Machine-learning estimates, not calculations

beta-Si3N4 (P63/m), complex of Re at a Si site and Si at a N site by ML-HSE06 (remark: shallow levels aren't counted) → ε(0/-1) − E_V 3.64 eV
quartz-type GeO2, interstitial Pd atom in the +3 charge state by ML-estimated r2SCAN → migration energy 0.77 eV
α-quartz SiO2 (P3221), Se on the O sublattice as a nearest neighbour of an interstitial N atom by estimated HSE06 (remark: shallow levels aren't counted) → transition level above valence band (+2/+1) 1.03 eV
C-type Sc2O3, Al_Sc-Ba_Sc pair by estimated HSE06 (remark: shallow levels aren't counted) → E_C − ε(+1/0) 4.66 eV